According to ML-r²SCAN+rVV10, Sn$_{14}$Nb$_3$Se$_{83}$ glass (at.%) (remark: a learned potential made the glass) has a tensile modulus of 15.0 GPa. At the ML-r²SCAN+rVV10 level, Mo$_{74}$N$_4$H$_{22}$ glass (at.%, density 1.746 g/cm³) (remark: a learned potential made the glass) shows a tensile modulus of 155 GPa. According to ML-r²SCAN+rVV10, amorphous Si79Zn21 oxide (remark: a learned potential made the glass) has a tensile modulus of 61 GPa. At the ML-r²SCAN+rVV10 level, amorphous La44Ta31Hf14Si11 oxide (remark: a learned potential made the glass) shows a tensile modulus of 89 GPa. According to ML-r²SCAN+rVV10, amorphous Sn53Ti32W15 oxide (remark: a learned potential made the glass) has a tensile modulus of 107 GPa. At the ML-r²SCAN+rVV10 level, Ga$_{30}$As$_9$Sb$_{19}$Te$_{42}$ glass (at.%) (remark: a learned potential made the glass) shows a tensile modulus of 31.3 GPa. At the ML-r²SCAN+rVV10 level, amorphous Ta62Bi28Co10 oxide (remark: a learned potential made the glass) shows a tensile modulus of 77 GPa. At the ML-DFT-r2SCAN level, non-crystalline Ni$_{44}$Al$_{27}$Mg$_{16}$Ge$_{13}$ (at.%) (remark: a learned potential made the glass; the modulus is about 15% above a fully relaxed glass's) shows a tensile modulus of 105 GPa. According to ML-r²SCAN+rVV10, C$_{80}$H$_{10}$Ti$_{10}$ glass (density 2.137 g/cm³) (remark: a learned potential made the glass) has a tensile modulus of 214 GPa. At the ML-r²SCAN+rVV10 level, Sn$_{14}$Ge$_{19}$Se$_{67}$ glass (at.%) (remark: a learned potential made the glass) shows a tensile modulus of 17.5 GPa. At the ML-DFT-r2SCAN level, non-crystalline Co$_{64}$Hf$_{22}$B$_{14}$ (at.%) (remark: a learned potential made the glass; the modulus is about 15% above a fully relaxed glass's) shows a tensile modulus of 153 GPa. According to ML-r²SCAN+rVV10, (SiO$_2$)$_{0.74}$(SnO$_2$)$_{0.219}$(Ga$_2$O$_3$)$_{0.042}$ glass (remark: a learned potential made the glass) has a tensile modulus of 68 GPa. At the ML-r²SCAN+rVV10 level, (HfO$_2$)$_{0.66}$(ZrO$_2$)$_{0.19}$(SiO$_2$)$_{0.15}$ glass (remark: a learned potential made the glass) shows a tensile modulus of 134 GPa. At the ML-r²SCAN+rVV10 level, Ga$_{10}$Ge$_{23}$Si$_{30}$Te$_{37}$ glass (at.%) (remark: a learned potential made the glass) shows a tensile modulus of 45.4 GPa. According to ML-DFT-r2SCAN, W$_5$Fe$_5$B$_{48}$N$_{42}$ glass (at.%) (remark: a learned potential made the glass; the modulus is about 15% above a fully relaxed glass's) has a tensile modulus of 161 GPa. At the ML-r²SCAN+rVV10 level, (Al$_2$O$_3$)$_{0.587}$(B$_2$O$_3$)$_{0.202}$(Y$_2$O$_3$)$_{0.135}$(SiO$_2$)$_{0.077}$ glass (remark: a learned potential made the glass) shows a tensile modulus of 117 GPa.